Estimated by a model fitted to DFT

surrogate HSE06 predicts that Hf(i) carrying total charge 0 in Si3N4 in P63/m (β-phase) has a migration barrier of 0.65 eV.

ML-predicted HSE06 gives mobile interstitial P carrying total charge +2 in SiC (4H) a hopping barrier for long-range diffusion of 2.25 eV.

surrogate r2SCAN gives interstitially diffusing P with charge +5 in MgO in Fm-3m (rock-salt) a diffusion barrier of 3.22 eV.

ML-predicted r2SCAN predicts that interstitial Cr diffusion in GaN in P63mc (wurtzite, charge +4) has a migration enthalpy of 1.86 eV.